These calculated values have been blurred a little, so none is exact

HfO2 [P21/c], interstitial La diffusion, monoclinic, charge +3 / approximate r2SCAN (remark: In r2SCAN a form with the displaced host atom further from the guest, or the host further rearranged, lies up to 0.1 eV below the lowest compact form) / diffusion barrier (along [1 1 0]) 2.19 eV
4H-SiC, nearest-neighbour pair of substitutional Cl on the C site and a single Si vacancy / approximate HSE06 (remark: v_Si can rearrange into a lower defect) / binding energy (positive if they attract) (between neutral defects) 7.34 eV